| Crystal | Space group | System | Functional | Surface energy [J/m²] |
|---|---|---|---|---|
| Si₃PtAl | R3m | (112̄0) surface | ML-r2SCAN | 1.23 |
| Ir₄GaZn₂ | I4/mmm | (001) surface | ML-r2SCAN | 1.61 |
| Hg₄S₃ | R3̄m | (011̄8) surface | ML-r2SCAN | 0.18 |
| VIr | P4/mmm | (101) surface | ML-r2SCAN | 2.60 |
| Zr7PS12 | R-3 | (0001) surface | ML-r2SCAN | 0.21 |
| FeIrSb₆ | C2/m | (510) surface | ML-r2SCAN | 0.89 |
| In₅Ni₄Sn₂₀Pt₆ | Fdd2 | (010) surface | ML-r2SCAN | 0.69 |
| Pd₂Ga₃ | P3̄m1 | (101̄0) surface | ML-r2SCAN+rVV10 | 1.27 |
| Hf₂Mn₃Si | C2/m | (001) surface | ML-r2SCAN | 2.30 |
| Sc₂Rh₂Ga₃Ge | Cm | (101̄) surface | ML-r2SCAN | 1.43 |
| La₁₁Ge₁₀ | I4/mmm | (001) surface | ML-r2SCAN | 0.87 |
| HfOSe | P2₁3 | (111) surface | ML-r2SCAN | 0.81 |